## intermetallic La4Zn6In8Pd5 (No. 47)
ML-DFT-r2SCAN results
shear modulus G: 37.6 GPa

## lutetium iron boride (Lu5Fe2B6) (No. 166)
ML-DFT-r2SCAN results
free-carrier plasma frequency: 1.76 eV

## ScN2H6Br3 (No. 2)
ML-r2SCAN+rVV10 results
effective mass of electrons: 5.9 m₀

## HgFeFr2GeTe4 (No. 8)
ML-r2SCANh results
E_form: -0.59 eV/atom

## Zr3Fe/a-ZrO2 interface
ML-DFT-r2SCAN results
remark: a learned potential made the glass; this method failed a lab check
effective workfunction Φ_eff: 3.69 eV

## Mg3Te2S (No. 9)
ML-DFT-r2SCAN results
bulk modulus B: 43.6 GPa

## titanium tantalum antimonide (Ti2TaSb) (No. 123), (0 0 1)-oriented surface
ML-DFT-PBEsol results
surface formation energy: 1.46 J/m^2

## Ga2Zn3CdAg2S8 (No. 1), Ni substituting for Zn
ML-r2SCAN with HSE06 band edges results
remark: further charges may be stable
acceptor ionization energy (0/−1): 2.06 eV

## intermetallic Ca2NiGa (No. 160)
ML-DFT-HSE06 results
predicted band gap Eg: 0.00 eV

## Th4Pr3Te3Se3S10 (No. 62)
ML-DFT-r2SCAN results
remark: without LO-TO splitting
highest phonon wavenumber at q = 0 (without LO–TO splitting): 356 cm⁻¹

## monolayer WSi2N4 on Sn(101)
ML-r2SCAN+rVV10 with HSE06 band edges results
remark: this method failed a lab check
n-type barrier height: 1.09 eV

## TiFeNiAgO5 (No. 31)
ML-r2SCAN+U results
effective mass of electrons: 6.1 m₀

## ScAlO3 (Pna21), (010) surface
an ML model of the study of adsorption in HSE06+D4 (starting from r2SCAN's structures) results
adsorption energy E_ads of OH calculated using HSE06 with the D4 dispersion correction: 0.40 eV

## AlP/Al0.75Ga0.25P on AlP(001)
ML-HSE06 + SOC results
remark: this method failed a lab check
valence band step from the second layer to the first layer: -0.16 eV

## intermetallic CaLa2Pd (No. 62), (1 2 1)-oriented surface
ML-DFT-r2SCAN results
surface formation energy: 0.76 J/m^2

## D03 Fe3Si(110) on tetragonal ZnF2(100)
ML-r2SCAN+rVV10 results
remark: this method failed a lab check
W_sep: 1.04 J/m^2

## MgYAsO (No. 129)
ML-DFT-r2SCAN results
predicted band gap Eg: 1.67 eV

## strontium calcium uranium oxide (SrCaU2O8) (No. 11), (1 0 0)-oriented surface
ML-DFT-r2SCAN results
VBM depth below vacuum: 5.70 eV

## amorphous (Al2O3)0.587(MgO)0.413
ML-r2SCAN with HSE06's shift results
remark: a learned potential made the glass; this method failed a lab check
predicted Tauc optical gap: 5.16 eV

## palladium beryllium iodide (Pd3Be2I) (No. 139)
ML-rev-vdW-DF2 results
E_form: -0.40 eV/atom

## germanium(II) telluride (No. 225)
ML-DFT-HSE06 results
ε_inf: 31.7

## AuSn2Re2GaAlCs (No. 1)
ML-DFT-r2SCAN results
E_form: -0.09 eV/atom

## CuBS3 (No. 14), S monovacancy, optimal growth conditions for forming the defect
ML-r2SCAN with HSE06 band edges results
remark: further charges may be stable
midgap formation energy: 0.93 eV

## potassium manganese iodide (KMnI3) (No. 194), (10-10)-oriented surface, from the bulk band edges
ML-r2SCAN+U+rVV10 results
VBM depth below vacuum: 5.55 eV